Every entry in this file is a machine-learned estimate of what the listed functional would return, not a calculated or measured result. Some random noise has been added.

The predicted relaxed work of separation for TiN(001) in contact with MoB(112) (α-MoB structure) across an interface containing an amount of boron equivalent to 0.44 ML (remark: this method has passed no lab check, and failed one on pairs that react), using surrogate r2SCAN+rVV10, is about 2.88 J/m^2.
Applied to gold in an interstitial position next to a vacancy on the silicon sublattice in sinoite (Si₂N₂O), surrogate DFT-HSE06 gives the binding energy (positive if they attract) (between neutral defects) as about 5.8 eV.
Within the surrogate DFT-HSE06 approximation, the E$_{b}$ for neutral defects (isolated defects minus complex) for the As$_{O}$–Zr$_{La}$ pair in rhombohedral lanthanum aluminum oxide (#167) takes the value 4.8 eV.
[surrogate r2SCAN+rVV10] The relaxed work of separation for an interface holding 4.7 atoms of sulfur per square nanometre between Be(0001) and Ti-terminated TiB₂(0001) (aluminium diboride structure) (remark: this method has passed no lab check, and failed one on pairs that react) is 0.8 J/m^2.
Surrogate DFT-r2SCAN puts the segregation energy (minimum dopant energy over interface sites minus its energy within the semiconductor) for carbon at an interstitial site at the Er/SiGe(100) interface (remark: an idealized interface) at -3.7 eV.
Within surrogate DFT-HSE06, the binding energy Eb (neutral pair from neutral constituents, positive if bound) for the (F_i–Vac_Ge) defect complex in zinc-blende SiGe (modeled as an ordered alloy) comes to 2.1 eV.
Applied to a pair made of Ru on the Al site and F on the O site in alpha-aluminum(III) oxide, surrogate DFT-HSE06 gives the Eb for neutral pair from neutral constituents (> 0 is attractive) as 1.4 eV.
Method: surrogate DFT-HSE06; property: binding energy (isolated defects minus complex) for neutral pair from neutral constituents; structure: the Sb-Au pair (Sb(As)–Au(Ga)) in CuAu-I ordered In0.5Ga0.5As (an ordered alloy); value: 0.4 eV.
We consider the defect in diamond cubic Si (Fd-3m) made by adding the N_i defect to a cluster of four N substituted next to a vacancy (remark: all defects neutral), for which the surrogate DFT-HSE06 interstitial trapping energy is 1.78 eV.
Density functional theory with surrogate r2SCAN+rVV10 puts the work of adhesion (energy per area to part the interface into relaxed surfaces, leaving the impurity where the energy is lower) for an overlayer of Pd(111) on VB(111) (CrB structure) with oxygen impurities at 1.0e15 cm⁻² at the buried interface (remark: this method has passed no lab check, and failed one on pairs that react) at about 0.9 J/m^2.
The table lists the surrogate DFT-HSE06 binding energy (positive if they attract) (between neutral defects) for a Sc interstitial defect next to an O substitutional on As in cubic GaAs as about 1.15 eV.
Our surrogate DFT-HSE06 estimate of the binding energy (positive if they attract) (between neutral defects) for a pair made of an O-site vacancy and Cl in an interstitial position in C-type scandia is 7.65 eV.
The predicted binding energy (positive if they attract) (between neutral defects) for a complex of scandium at an interstitial site and vanadium at an interstitial site in gallium(III) antimonide-I, using surrogate DFT-HSE06, is about 0.8 eV.
For reference, the surrogate DFT-HSE06 binding energy (positive if they attract) (between neutral defects) for As_O-Cr_Be in bromellite (BeO) is 6.6 eV.
Surrogate DFT-r2SCAN | one boron atom in place of a host Ge atom at the interface of Ge(100) with an overlayer of Ti₀.₈Zr₀.₂O₂ (remark: an idealized interface; a learned potential made the glass) | energy of segregation (dopant at the optimal interface site minus dopant in the semiconductor) | about -2.1 eV
In the case of Co(0001)/Pt-terminated PtCoO₂(0001) (delafossite structure) with 2.1 atoms/nm² of fluorine between film and substrate (remark: not checked against measurements), the relaxed work of separation from surrogate DFT-r2SCAN is 3.6 J/m^2.
Property: relaxed work of separation (impurity left on the energetically preferred surface); system: B-terminated ZrB₂(0001) (aluminium diboride structure) coated with Sb(0001), with 4.8e14 carbon atoms per square centimetre at the boundary (remark: this method has passed no lab check, and failed one on pairs that react); surrogate r2SCAN+rVV10 value: about 0.45 J/m^2.
Going by surrogate DFT-HSE06, the Eb (neutral pair from neutral constituents, > 0 is attractive) for the (Be_Sn + As_O) complex in α-SnO should be about 0.80 eV.
